1. Fm-3m PbF2(111) on P-62m CaAgAs(10-10): ML-r2SCAN+rVV10 (remark: this method failed a lab check) work of separation 1.18 J/m²
2. P63/mmc V2AlC(0001) on F-43m NbFeSb(110): ML-r2SCAN+rVV10 (remark: this method failed a lab check) work of separation 4.50 J/m²